Surrogate-model predictions

O-vacancy-assisted migration of O-site As in θ-Al2O3 (charge state -1) was studied in ML-predicted HSE06, where its migration barrier equals 4.23 eV.
Within surrogate r2SCAN, La diffusing interstitially in rutile GeO2 (charge state +3) is found to have a migration barrier of 2.13 eV.
Within ML-predicted HSE06, Bi diffusing interstitially in tetragonal ZrO2 (charge state +1) is found to have a migration barrier of 1.43 eV.
C-vacancy-assisted migration of C-site Ag in diamond-cubic C (charge state 0) was studied in surrogate r2SCAN, where its migration barrier equals 8.63 eV.
C-vacancy-assisted migration of C-site Cr in 4H-SiC (charge state -2) was studied in estimated r2SCAN, where its migration barrier equals 4.02 eV.
Within estimated r2SCAN, In diffusing interstitially in cuprite Cu2O (charge state +3) is found to have a migration barrier of 0.58 eV.
Within ML-estimated r2SCAN, Zn-vacancy-assisted migration of Zn-site P in zinc-blende ZnSe (charge state +1) is found to have a migration barrier of 2.26 eV.
C diffusing interstitially in diamond-cubic Si (charge state -1) was studied in ML-estimated HSE06, where its migration barrier equals 0.62 eV.
Ge diffusing interstitially in zinc-blende AlAs (charge state 0) was studied in surrogate r2SCAN, where its migration barrier equals 0.91 eV.
O-vacancy-assisted migration of O-site Cl in bixbyite In2O3 (charge state +1) was studied in surrogate HSE06, where its migration barrier equals 2.82 eV.
Br migration by the vacancy mechanism in CdTe (F-43m) (zinc-blende, on Te's site, paired with a vacancy of Te, charge +3) was studied in surrogate r2SCAN, where its migration barrier equals 1.13 eV.
Nb-vacancy-assisted migration of Nb-site Ge in bcc Nb was studied in ML-predicted r2SCAN, where its migration barrier equals 1 eV.
Be-vacancy-assisted migration of Be-site Ge in wurtzite BeO (charge state -2) was studied in ML-predicted r2SCAN, where its migration barrier equals 2.42 eV.
C migration by the vacancy mechanism in Si3N4 (P63/m) (β-phase, on N's site, paired with a vacancy of N, charge +2) was studied in estimated r2SCAN, where its migration barrier equals 4.07 eV.
Within ML-estimated r2SCAN, Rh-vacancy-assisted migration of Rh-site Cr in fcc Rh is found to have a migration barrier of 1.7 eV.
Co diffusing interstitially in zinc-blende ZnTe (charge state 0) was studied in estimated r2SCAN, where its migration barrier equals 0.34 eV.